These calculated values have been blurred a little, so none is exact

bulk hexagonal BN, Mg_B-Mg_B pair
functional: approximate HSE06
remark: Mg_B–Mg_B(+2) can rearrange into a lower defect; the host may rearrange around Mg_B–Mg_B(+2); the host may rearrange around Mg_B–Mg_B(+1); Mg_B–Mg_B can rearrange into a lower defect
transition level above valence band (+2/+1): -0.11 eV

4H-SiC, Sc at a site normally held by Si and substitutional F on the C site side by side
functional: approximate HSE06
binding energy (positive if they attract) (between neutral defects): 4.64 eV